Values estimated by a neural network (not simulated directly):

Crystal, Functional, Grain-boundary segregation free energy ΔG_seg [eV]
Bi in Ru at 700 K, ML-r²SCAN, -1.0
Co in Ru at 750 K, ML-r²SCAN, -0.3